Formula; Space group; System; Functional; Remark; Ionisation energy [eV]
rhombohedral ZnPtF6; R-3; (0001) face, from the bulk band edges; ML-r2SCAN meta-GGA; -; 9.77
monoclinic SrGaO(BO3); C2/m; (0 1 0) face, from the bulk band edges; ML-r2SCAN meta-GGA; -; 6.38
trigonal Rb3LiP2O6F2; P-3m1; (01-11) face, from the bulk band edges; ML-HSE06 hybrid DFT; -; 6.14
triclinic Cu5O2(PO4)2; P-1; (1 1 1) face, from the bulk band edges; ML-r2SCAN meta-GGA; -; 6.64
rhombohedral Ca3Y4O9; R32; (10-11) face, from the bulk band edges; ML-HSE06 hybrid DFT; -; 5.97
cubic KBaGdWO6; F-43m; (1 0 0) face, from the bulk band edges; ML-r2SCAN meta-GGA; -; 4.47
orthorhombic MgNiGeO4; Imma; (1 0 1) face, from the bulk band edges; ML-HSE06 hybrid DFT; -; 4.88
monoclinic LiVZn3Hg2S7; P21/c; (0 1 0) face, from the bulk band edges; ML-r2SCAN meta-GGA; -; 5.52
orthorhombic Hf4PbS5O5; Cmmm; (0 1 0) face, from the bulk band edges; ML-HSE06 hybrid DFT; -; 6.33
orthorhombic InSe2O5F; C2221; (3 1 0) face, from the bulk band edges; ML-r2SCAN meta-GGA; -; 7.65
trigonal ScInGeBr6; P312; (0001) face, from the bulk band edges; ML-r2SCAN+rVV10; -; 5.85
monoclinic Zn(H2AsO2)2; C2/c; (0 0 1) face, from the bulk band edges; ML-r2SCAN+rVV10; -; 6.59
trigonal BaScHO2; P3221; (0001) face, from the bulk band edges; ML-HSE06 hybrid DFT; -; 4.56
rhombohedral LaLu(CN2)3; R3c; (12-32) face, from the bulk band edges; ML-HSE06 hybrid DFT; -; 6.99
In2HfTeO8; Cmmm; (041) surface, from the bulk band edges; ML-HSE06 hybrid DFT; -; 8.16
monoclinic CsH2PO4; P21/c; (1 0 -1) face, from the bulk band edges; ML-r2SCAN+U; -; 6.94
triclinic C8H5CuN7O2; P-1; (1 -1 0) face, from the bulk band edges; ML-HSE06 hybrid DFT; -; 7.22
Cd2NF; Fd-3m; (311) surface, from the bulk band edges; ML-r2SCAN meta-GGA; -; 4.81
triclinic VSiF6; P-1; (0 1 0) face, from the bulk band edges; ML-HSE06 hybrid DFT; -; 6.15
Na2Cu2TeO6; C2/m; (111) surface, from the bulk band edges; ML-r2SCAN meta-GGA; -; 5.44
monoclinic TiS3; P21/m; (1 1 -2) face, from the bulk band edges; ML-HSE06 hybrid DFT; -; 5.70
triclinic InTiO3; P-1; (1 -1 0) face, from the bulk band edges; ML-r2SCAN meta-GGA; -; 5.30
orthorhombic ErLuRh2O6; Pnma; (2 1 0) face, from the bulk band edges; ML-r2SCAN meta-GGA; 4f levels left out; 5.28
Rb2KCl3; Pnma; (100) surface, from the bulk band edges; ML-r2SCAN+rVV10; -; 6.32